Estimated by a model fitted to DFT

Within estimated hybrid DFT (HSE06), Cu_Zn–La_Zn in wurtzite ZnO (remark: shallow levels aren't counted) is found to have a (+/0) level relative to the valence band maximum of 2.23 eV.
Within ML-hybrid DFT (HSE06), Cr_C–O_C in 4H-SiC [P63mc, #186] is found to have an E_bind (positive = bound) for (Cr_C-O_C)²⁺ formed from Cr_C⁰ + O_C²⁺ of 0.68 eV.
Within surrogate hybrid DFT (HSE06), As on O's site next to Hf on In's site in bixbyite In2O3 [Ia-3] is found to have an E_bind (positive = bound) for neutral defects of 1.08 eV.
Within estimated DFT (r2SCAN), I migration by the interstitial mechanism in BN [P63/mmc] (hexagonal, charge -1) is found to have a migration barrier of 0.27 eV.